Within ML-r²SCAN+rVV10, In₈Te₁₄Se₃S₃ (P2/m, monoclinic) (at a temperature of 300 K) is found to have a lattice thermal conductivity κ_l in the absence of isotopic disorder of 0.94 W/m·K.

Within ML-r2SCAN meta-GGA, gallium arsenide (110) with a ZrOs overlayer is found to have a γ_int of 0.64 J m⁻².

Within ML-r2SCAN meta-GGA, HfMgSi (Cmcm, orthorhombic) is found to have a bulk modulus K of 100 GPa.

glassy Ge₁₀Se₅₆Te₃₄ was studied in ML-r2SCAN meta-GGA (remark: a learned potential made the glass), where its DC dielectric constant equals 17.3.

Within ML-r²SCAN+rVV10, lithium fluoride (100) (Fm3̄m) on silver indium selenide (101) (I4̄2d) (remark: this method failed a lab check) is found to have a work per unit area to separate the interface into two free surfaces of 0.18 J m⁻².

an amorphous SiO₂–HfO₂ dielectric stack incorporating a layer of Cs–Ce–O with cation fractions of 75% Cs and 25% Ce was studied in ML-r2SCAN meta-GGA (remark: a learned potential made the glass; this method failed a lab check; the HfO2 is largely crystalline), where its ΔVt equals -1.641 V.

Within ML-r²SCAN+rVV10, MgRu₂Zn (P4mm, tetragonal) is found to have a bulk modulus K of 138 GPa.

Within ML-r²SCAN with HSE06 band edges, MoN on InP(001) (remark: this method failed a lab check) is found to have a Schottky barrier Φ_n of 0.30 eV.

The (021) facet of PbPt₂HgSeS₃ (Cm, monoclinic) was studied in ML-r2SCAN meta-GGA, where its surface formation energy equals 0.46 J m⁻².

ZrSn₂ (Cmcm, orthorhombic) was studied in ML-r2SCAN meta-GGA (remark: without LO-TO splitting), where its highest optical phonon frequency at Γ equals 200 1/cm.

A neutral vacancy on the cadmium sublattice in Zr₃Cd₃Ni₁₂B₃Ru₂ (P4mm, tetragonal) (in the cadmium-rich limit) was studied in ML-r2SCAN meta-GGA, where its formation enthalpy equals 1.38 eV.

Within ML-r2SCAN meta-GGA, glassy Sc₀.₅Si₀.₃₁Ta₀.₁₉O₁.₀₂₁N₀.₅₅ (remark: a learned potential made the glass) is found to have a ΔE_f of -2.55 eV/atom.

Ga₄Al₁₀O₁₇ (R3̄m, rhombohedral) was studied in ML-r2SCAN meta-GGA, where its bulk modulus K equals 89 GPa.

Within ML-r²SCAN+rVV10, AgGaICl₃ (P1, triclinic) is found to have an effective mass of a hole (m*_h) of 3.18 m₀.

Within ML-r2SCAN meta-GGA, uranium dodecaboride (UB₁₂) (Fm3̄m, cubic) is found to have a modulus of rigidity of 240 GPa.

the gallium arsenide/Al₀.₃₇₅Ga₀.₆₂₅As₀.₇₅Sb₀.₂₅ heterojunction on a (001) InP substrate was studied in ML-HSE06+SOC (remark: this method failed a lab check), where its band offset VBM(GaAs) − VBM(Al₀.₃₇₅Ga₀.₆₂₅As₀.₇₅Sb₀.₂₅) equals 0.06 eV.

A neutral vacancy on the zinc sublattice in Hf₅AuZn₂ (P4̄m2, tetragonal) (in the zinc-rich limit) was studied in ML-r2SCAN meta-GGA, where its formation enthalpy equals 2.28 eV.

β-Al0.75In0.25GaO3/β-AlGaO3 on β-In0.25Ga1.75O3(010) was studied in an ML model of a dielectric-dependent hybrid+SOC (remark: this method failed a lab check), where its band offset VBM(β-Al₀.₇₅In₀.₂₅GaO₃) − VBM(β-AlGaO₃) equals 0.01 eV.

rubidium trifluorozincate (RbZnF₃) (Pm3̄m, cubic) was studied in ML-HSE06 hybrid DFT, where its optical permittivity ε_opt equals 2.28.

A dilute Cr solute in elemental antimony (Sb) (R3̄m, rhombohedral) was studied in ML-r²SCAN+rVV10, where its heat of solution with respect to the pure elemental solute equals 1.01 eV.

Within ML-r2SCAN meta-GGA, amorphous Hf81Si12Zr7 oxynitride with 77% N (remark: a learned potential made the glass) is found to have a DC dielectric constant of 24.5.

The (001) facet of K₂TaNiAs₂ (P4̄m2, tetragonal) was studied in ML-r2SCAN meta-GGA, where its meta-GGA (r2SCAN) adsorption energy for *Cl equals -2.15 eV.

Ag4Au2Sn3 (C2/m) was studied in ML-r2SCAN meta-GGA, where its formation energy equals 0.03 eV/atom.

CaPtZn (P6̄2m, hexagonal) was studied in ML-r2SCAN meta-GGA, where its room-temperature resistivity equals 16.8 μΩ cm.